Surrogate-model predictions

Crystal  Functional  Remark  Interfacial work of separation [J/m2]
F-43m ZnS(110) on Pna21 ZnGeN2(010)  ML-estimated r2SCAN+rVV10  -  0.8
Mg(0001) deposited on Si-terminated La2SiO5(010)  ML-estimated r2SCAN+rVV10  this method failed a lab check: a work of adhesion's change between two substrates  0.7
V(110) deposited on TiB(210)  ML-estimated r2SCAN+rVV10  this method has passed no lab check, and failed one on pairs that react  4.8
Th3P4(110) [I-43d]/TiCoSb(110) [F-43m]  ML-estimated r2SCAN+rVV10  -  2.4